Estimates, from a fitted model

For each compound: ML-estimated shear modulus [GPa]; ML-estimated atomic volume [Å³]; ML-estimated melting point [K]; ML-estimated formation enthalpy [eV/atom]; ML-estimated room-temperature thermal conductivity [W/m·K]
Eu3Fe2Te15 = 18 29.7 1000 -0.62 2.5
Ga2Bi3HO8 = 37 13.38 1200 -1.55 1.5
LuRu0.9212Ir0.0588 = 56 18.38 2000 -0.51 63
TiGeO4 = 100 10.06 1600 -2.60 5.0
Sc4ZnCdSe4S4 = 27 22.8 1600 -1.68 2.3
Im-3 Ba0.42Ni4Sb5.04Sn6.96 = 43 22.5 1000 -0.27 20
Pnnm InS2 = 24 22.3 1100 -0.57 2.3
Mg3In6Sn3Mo2P16 = 36 21.5 1200 -0.32 2.4